The numbers that follow are not calculations or measurements: all are machine-learned estimates of what the specified method would give. Some random noise has been added.

Turning to lanthanum replacing germanium paired with tungsten replacing germanium in zinc-blende Si₀.₅Ge₀.₅ (ordered alloy), the surrogate HSE06 association energy for neutral defects (positive means attraction) amounts to about 1.15 eV.
For the dopant-decorated vacancy Sb2P2V in Si, the full dissociation energy (cost of separating the cluster into a vacancy and individual dopants, all neutral) expected from surrogate HSE06 is 6.7 eV.
Modelling a single SnAlV defect in α-Ge (remark: all defects neutral) with surrogate HSE06, one finds that the overall binding energy is 1.1 eV.
Within surrogate HSE06, the complex binding energy (positive if bound) for neutral defects for a Zr interstitial next to N replacing Ge (Zr_i–N_Ge) in zinc-blende Si0.5Ge0.5 (ordered alloy structure) comes to about 2.5 eV.
